The following values are all machine-learning estimates of the named functional's results, rather than calculations or measurements. Some random noise has been added.

[ML-HSE06] The defect-pair binding energy for substitutional Ba on the Si site with P on the Si sublattice as its nearest neighbour in 4H-SiC (remark: all defects neutral) is 2.7 eV.
For reference, the ML-HSE06 pair stabilization energy (energy saved by combining two neutral defects into a neutral complex) for zinc-blende GaSb with a single Cr interstitial sitting right next to the Li-on-Ga substitution is about 1.9 eV.
The entry for a single As atom replacing Si in the interfacial region of Mo3Si/SiGe(110) (remark: an idealized interface) records the ML-r2SCAN interfacial segregation energy (energy at the preferred interface site, taking the semiconductor interior as zero) as -0.67 eV.
[ML-HSE06] The binding energy for Co on the Cd sublattice immediately neighbouring an interstitial Cl atom in zinc-blende CdTe (remark: all defects neutral) is 1.87 eV.
For the interfacial work of separation (both surfaces relaxed, impurity retained by the one that binds it more strongly) for the RuAl(110)/aluminium diboride-type YB2(10-11) stack with 1.3e15 atoms/cm² of S between the layers (remark: not checked against measurements), the ML-r2SCAN value is 1.8 J/m2.
For the Al/Si(110) interface with the Zr_i defect (remark: an idealized interface), we find the ML-r2SCAN bulk-to-interface transfer energy (dopant energy at the best interface site minus that in the semiconductor) to be about -2.5 eV.
ML-r2SCAN | Pt(111) on TiSi-ended Mn5Si3-type Ti5Si3(0001) with C at 0.43 monolayer coverage between them (remark: not checked against measurements) | relaxed separation work | 2.7 J/m²
The ML-r2SCAN number for the relaxed work of separation (cost per unit area of detaching the film, with the impurity on the more favourable face) of a film of Ni(111) on β-gallia-type Al2O3(100) with 6.1 atoms/nm² of N at the interface (remark: not checked against measurements) is about 0.1 J/m2.
We report the ML-HSE06 incremental binding energy (separate cluster and interstitial minus the combined complex, all neutral) for the Al_i defect added to a single Se3V defect in Ge (Fd-3m) as 2.6 eV.
System: amorphous HfSiO4 on Si(001) with substitutional Zn on the Si site at the interface (remark: an idealized interface; a learned potential made the glass); functional: ML-r2SCAN; interfacial segregation energy: 0.2 eV.
The entry for a substitutional Mg atom where Pt2Ge meets Si(111) (remark: an idealized interface) records the ML-r2SCAN interface segregation energy (lowest-energy interface site minus semiconductor bulk site) as about -3.2 eV.
The ML-HSE06 functional places the neutral complex binding energy for the Li_Al substitutional defect adjacent to Sb occupying one As site in zinc-blende AlAs at about 0.1 eV.
For the work of separation for the Rh(111)/O-ended delafossite-type PdCoO2(0001) interface with S at 3/4 monolayer coverage (remark: this method has passed no lab check, and failed one on pairs that react), the ML-r2SCAN+rVV10 value is 0.5 J/m².
Applied to a pair of adjacent defects in Ge (Fd-3m) comprising an extra Zn atom between lattice sites and a substitutional Cr atom, ML-HSE06 gives the association energy (energy released on pairing, with all species neutral) as 1.6 eV.
Next is H at an interstitial site in the interfacial region of GdSi2/Si(110) (remark: an idealized interface), where ML-r2SCAN puts the segregation energy (best interface site versus semiconductor bulk, negative values favour pile-up) at -1.76 eV.
The ML-HSE06 number for the pair binding energy (neutral charge states, negative if unbound) of an extra Mn atom between lattice sites next to the Sc interstitial in SiGe, ordered as zinc blende (the real alloy is random) is 1.1 eV.
